| Compound | Symmetry | Case | Functional | Remark | Result |
|---|---|---|---|---|---|
| gallium antimonide/InAlAs (75% In) heterojunction on a (001) InP substrate | - | - | ML-HSE06 + SOC | this method failed a lab check | hole barrier from the first layer into the second 0.9 eV |
| amorphous Si75Hf25 oxide | - | - | ML-r2SCAN+rVV10 | a learned potential made the glass | density 3.7 g/cm³ |
| Sc3Bi3WO12 | R-3 | temperature: 300 | ML-r2SCAN | - | mean lattice thermal conductivity with one isotope of each element at 300 K by the Boltzmann equation in r2SCAN 2.0 W/(m K) |
| HfCl4 | P2/c | - | ML-HSE06 | - | predicted band gap 5.3 eV |
| yttrium scandate/calcium titanate heterojunction on a (001) Ba0.5Sr0.5Sn0.5Ge0.5O3 substrate | - | - | an ML model of a dielectric-dependent hybrid + SOC | this method failed a lab check | electron barrier from the first layer into the second -2.8 eV |
| Ca2Pt2Sn | C2/c | Va_Ca migration, path: the easiest | ML-r2SCAN on a learned potential's paths | - | migration barrier 1.0 eV |
| monolayer MoSSe (S side down)/titanium(11-20) interface | - | - | ML-r2SCAN+rVV10 with HSE06 band edges | this method failed a lab check | electron barrier 1.1 eV |
| InGaAs (31.25% In)/In0.375Al0.625As0.6875P0.3125 heterojunction on a (001) InP substrate | - | - | ML-HSE06 + SOC | this method failed a lab check | hole barrier from the first layer into the second 0.4 eV |